Surrogate-model predictions

Calculations on the YAlO3 (001)/Ir (111) interface with estimated r²SCAN+rVV10 (remark: this method failed a lab check: a work of adhesion's change between two substrates) yield a work of separation of 1.59 J/m².
With estimated r²SCAN+rVV10, we obtain for a hexagonal VB2 (10-12)/tetragonal TaNi2 (110) stack a work of separation of 4.37 J/m².
With estimated r²SCAN+rVV10, we obtain for a hexagonal MnAs (10-10)/hexagonal Ni3N (11-21) stack a work of separation of 2.27 J/m².
Calculations on a cubic YSe (100)/trigonal CaZn2As2 (10-11) stack with estimated r²SCAN+rVV10 (remark: this method failed a lab check: work of separation) yield a work of separation of 0.81 J/m².
Calculations on a cubic AuZn (100)/cubic Ar (111) stack with estimated r²SCAN+rVV10 (remark: this method failed a lab check: work of separation) yield a work of separation of 0.22 J/m².
With estimated r²SCAN+rVV10, we obtain for a cubic PrHg (111)/cubic NdMg2 (111) stack a work of separation of 2.02 J/m².
Calculations on a W (110) (Pm-3n)/cubic KI (110) stack with estimated r²SCAN+rVV10 (remark: this method failed a lab check: work of separation) yield a work of separation of 0.81 J/m².
With estimated r²SCAN+rVV10, we obtain for a tetragonal MoB (001)/rhombohedral Bi2GeTe4 (0001) stack (remark: this method failed a lab check: work of separation) a work of separation of 0.83 J/m².
Calculations on a hexagonal Hf5Si3 (10-10)/cubic TbMg (100) stack with estimated r²SCAN+rVV10 yield a work of separation of 2.89 J/m².
With estimated r²SCAN+rVV10, we obtain for a monoclinic Hf2Te (001)/hexagonal Ti2AlN (0001) stack a work of separation of 2.64 J/m².
With estimated r²SCAN+rVV10, we obtain for the BeAl2O4 (100)/Y (0001) interface (remark: this method failed a lab check: a work of adhesion's change between two substrates) a work of separation of 2.48 J/m².
Calculations on a cubic C (110)/monoclinic As2Se3 (010) stack with estimated r²SCAN+rVV10 yield a work of separation of 1.05 J/m².
With estimated r²SCAN+rVV10, we obtain for an orthorhombic PtGe2 (010)/orthorhombic Ni2Ge (101) stack a work of separation of 2.47 J/m².
Calculations on NiAl(110) on RuSi(110) (caesium chloride structure) with estimated r²SCAN+rVV10 (remark: this method has passed no lab check, and failed one on pairs that react) yield a work of separation of 3.55 J/m².
With estimated r²SCAN+rVV10, we obtain for a hexagonal Sr (10-11)/cubic NiSi2 (111) stack a work of separation of 2.08 J/m².
With estimated r²SCAN+rVV10, we obtain for an orthorhombic InGaN2 (100) [wurtzite (11-20)]/cubic Cu3TaSe4 (100) stack a work of separation of 1.19 J/m².